Approximate values: calculated results with some random noise added.

Using approximate DFT (r2SCAN), we find that the energy barrier for three-dimensional migration for N migration by the interstitial mechanism in W (Im-3m, bcc) is 1.37 eV.
For the metastable (1-/0) CTL below the CBM for the aluminum-aluminum pair (Al_Zr–Al_Zr) in HfZrO₄ (Pc, no. 7, long-range-ordered alloy) (remark: the host may rearrange around Al_Zr–Al_Zr(0)), the approximate hybrid DFT (HSE06) value is 3.73 eV.
For reference, the approximate hybrid DFT (HSE06) complex binding energy (isolated defects minus complex) for neutral pair from neutral constituents for the gallium-phosphorus pair (Ga_Cd–P_Te) in zinc-blende CdTe (F-43m, no. 216) is 2.2 eV.
Note on Mg on Hf's site next to Sr on Hf's site in monoclinic HfO2 (P21/c) (remark: the host may rearrange around Mg_Hf–Sr_Hf(0)): metastable acceptor ionization energy (1-/0) with approximate hybrid DFT (HSE06) is 1.1 eV.
The approximate r2SCAN (Ansatz, relaxing) prediction for the average segregation energy per defect of a Σ3(111) grain boundary in W with B in hole 1, in a 3-fold cell is -3.33 eV.
In the case of migration of the Zn_Ru–Vac_Ru pair in hcp Ru, the highest TS energy among impurity hops from approximate DFT (r2SCAN) is about 1.4 eV.
Q: What is the approximate r2SCAN with HSE06 band edges p-type Schottky barrier for the BP(110)/Pd₂B interface (remark: this method failed its lab check)? A: 0.9 eV.
At the approximate HSE06 with spin–orbit coupling level, the conduction band offset ΔEc (positive if lower in Al₀.₁₈₇₅Ga₀.₈₁₂₅N) for the Al₀.₁₈₇₅Ga₀.₈₁₂₅N/Al₀.₃₇₅Ga₀.₆₂₅N interface on a (0001) Al₀.₂₅Ga₀.₇₅N substrate is about 0.32 eV.
Q: What is the approximate hybrid DFT (HSE06) highest TS energy among impurity hops for Mg migration by the vacancy mechanism in GaN (P63mc, wurtzite, on Ga's site, paired with a vacancy of Ga, charge -4) (remark: The guest and the vacancy have formal charges of one sign, so they may repel, and be kept together only by the definition)? A: 1.9 eV.
In the case of Mg substituting for Ge or Si at the Ge/Si(001) heterointerface (at a coverage of 1.69 × 10¹⁴ atoms cm⁻²), the dopant segregation energy (interface minus Ge bulk) from approximate DFT (r2SCAN) is about 0.03 eV.
